Surrogate-model predictions

The Co-As pair (Co_i–As_N) in w-AlN was studied in surrogate hybrid DFT (HSE06), where its Eb ((As_N-Co_i)^{3+} from As_N^{+} + Co_i^{2+}, energy cost of separating the pair) equals -0.01 eV.
Within ML-hybrid DFT (HSE06), the Li-Ge pair (Li_i–Ge_Si) in α-quartz SiO2 is found to have an Eb (neutral defects, energy cost of separating the pair) of 1.8 eV.